- monoclinic Nb$_{2}$Ni$_{2}$Ti$_{3}$ [C2/m]: ML-DFT-r2SCAN plasma energy 2.88 eV
- hexagonal Mo$_{5}$RhTi$_{6}$ [P6$_{3}$/mmc]: ML-DFT-r2SCAN plasma energy 3.62 eV
- tetragonal Pd$_{3}$Ti$_{2}$Zr [P4/mmm]: ML-DFT-r2SCAN plasma energy 4.48 eV
- trigonal Al$_{5}$Hg$_{2}$Zr [P$\bar{3}$]: ML-DFT-r2SCAN plasma energy 5.01 eV
- cubic BiFe$_{12}$Ge$_{3}$ [Pm$\bar{3}$m]: ML-DFT-r2SCAN plasma energy 4.61 eV
- hexagonal AsCePd [P6$_{3}$mc]: ML-DFT-r2SCAN plasma energy 0.48 eV
- Sc5HfAu6 [Immm]: ML-DFT-r2SCAN plasma energy 4.47 eV
- orthorhombic Mg$_{5}$Nb$_{2}$ [Ibam]: ML-DFT-r2SCAN plasma energy 3.53 eV
- monoclinic C$_{2}$Fe$_{4}$La$_{4}$Si$_{5}$Ti [C2/m]: ML-DFT-r2SCAN plasma energy 1.29 eV
- tetragonal Ge$_{2}$Pd$_{9}$Ru$_{2}$Ta$_{3}$Tm [I4/mmm]: ML-DFT-r2SCAN plasma energy 2.84 eV
- tetragonal IrTi$_{5}$Zn$_{2}$ [I4/mmm]: ML-DFT-r2SCAN plasma energy 2.55 eV
- trigonal BaLa$_{4}$Ni$_{2}$ [P3m1]: ML-DFT-r2SCAN plasma energy 1.88 eV
- tetragonal Au$_{4}$Ba$_{5}$Ga$_{2}$In$_{4}$LaMg$_{2}$ [I4mm]: ML-DFT-r2SCAN plasma energy 2.73 eV
- triclinic Al$_{2}$B$_{9}$Sc$_{3}$Ti$_{3}$ [P$\bar{1}$]: ML-DFT-r2SCAN plasma energy 3.00 eV
- orthorhombic AsCu$_{5}$ [Cmmm]: ML-DFT-r2SCAN plasma energy 6.72 eV
- monoclinic Ca$_{3}$Co$_{2}$RhSn$_{33}$ [C2/m]: ML-DFT-r2SCAN plasma energy 2.48 eV
- tetragonal Al$_{2}$Ga$_{2}$Ti [I4/mmm]: ML-DFT-r2SCAN plasma energy 4.61 eV
- monoclinic Al$_{9}$CuScSn$_{6}$ [Cc]: ML-DFT-r2SCAN plasma energy 3.50 eV
- monoclinic Cu$_{4}$FeNi$_{3}$ [C2/m]: ML-DFT-r2SCAN plasma energy 5.33 eV
- rhombohedral Co$_{8}$La$_{3}$Mn [R3m]: ML-DFT-r2SCAN plasma energy 2.34 eV
- orthorhombic CaCo$_{4}$Si$_{4}$Sr [Fddd]: ML-DFT-r2SCAN plasma energy 2.86 eV
- MgAg2Zn9 [P4/mmm]: ML-DFT-r2SCAN plasma energy 8.38 eV
- La8Rh5Se [I-4]: ML-DFT-r2SCAN plasma energy 1.73 eV
- ZrMg4Ni [Pmma]: ML-DFT-r2SCAN plasma energy 3.19 eV
- orthorhombic Al$_{10}$CuSc$_{5}$ [Cmmm]: ML-DFT-r2SCAN plasma energy 3.49 eV
- tetragonal Ge$_{3}$PPt$_{8}$Sr$_{2}$Tm [P4/mmm]: ML-DFT-r2SCAN plasma energy 3.78 eV
- Eu7Si7Pd3Pt7Au8 [P213]: ML-DFT-r2SCAN plasma energy 1.67 eV
- orthorhombic BPdRh$_{2}$ [Cmcm]: ML-DFT-r2SCAN plasma energy 4.70 eV
- hexagonal Pt$_{5}$Sn$_{3}$ [P6$_{3}$/mcm]: ML-r2SCAN, from the Fermi surface mean plasma energy ħω_p 3.96 eV
- Sc3RuSi2 [P4/mmm]: ML-DFT-r2SCAN plasma energy 4.08 eV
- orthorhombic Co$_{9}$Ti$_{2}$Zr [Immm]: ML-DFT-r2SCAN plasma energy 3.01 eV
- tetragonal GaMgSc$_{2}$ [P4/mmm]: ML-DFT-r2SCAN plasma energy 3.13 eV